Machine-learning estimates, not calculations

P63/mmc NiAs(10-11) on P4/nmm PbBrF(001) | ML-r2SCAN+rVV10 (remark: this method failed a lab check: work of separation) | ideal work of separation (W_sep) 0.55 J m-2
CaTiO3(100) with a Ce(111) overlayer | ML-r2SCAN+rVV10 (remark: this method failed a lab check: a work of adhesion's change between two substrates) | separation work 1.99 J m-2
As(0001)/WP2(010) | ML-r2SCAN+rVV10 | ideal work of separation (W_sep) 0.44 J m-2
CoB(001)/Be(0001) | ML-r2SCAN+rVV10 | ideal work of separation (W_sep) 4.3 J m-2
MgWO4(−111) with a Sr(001) overlayer | ML-r2SCAN+rVV10 (remark: this method failed a lab check: a work of adhesion's change between two substrates) | separation work 1.45 J m-2
Fm-3m Ag(100) on Cmcm ZrSi2(001) | ML-r2SCAN+rVV10 | ideal work of separation (W_sep) 2.08 J m-2
BiO2(100)/BaZrO3(100) | ML-r2SCAN+rVV10 | ideal work of separation (W_sep) 0.67 J m-2
Fm-3m TiC(100) on P63/mmc PtSn(10-10) | ML-r2SCAN+rVV10 | ideal work of separation (W_sep) 1.36 J m-2
Bi(0001)/InAs(111)A | ML-r2SCAN+rVV10 (remark: this method failed a lab check: work of separation) | ideal work of separation (W_sep) 0.45 J m-2
SmRh(110)/NaCl(100) | ML-r2SCAN+rVV10 (remark: this method failed a lab check: work of separation) | ideal work of separation (W_sep) 0.53 J m-2
CdUO4(010)/AlNbO4(001) | ML-r2SCAN+rVV10 | ideal work of separation (W_sep) 0.86 J m-2
CuCl(110)/BaCO3(001) | ML-r2SCAN+rVV10 | ideal work of separation (W_sep) 0.25 J m-2
LaMg2(100)/Al(110) | ML-r2SCAN+rVV10 | ideal work of separation (W_sep) 2.41 J m-2
BaMg2Sb2(10-11)/WSe2(0001) | ML-r2SCAN+rVV10 | ideal work of separation (W_sep) 0.34 J m-2
HgI2(001)/ε-GaSe(0001) | ML-r2SCAN+rVV10 | ideal work of separation (W_sep) 0.19 J m-2
SnSe2(0001)/HfSiO4(101) | ML-r2SCAN+rVV10 | ideal work of separation (W_sep) 0.5 J m-2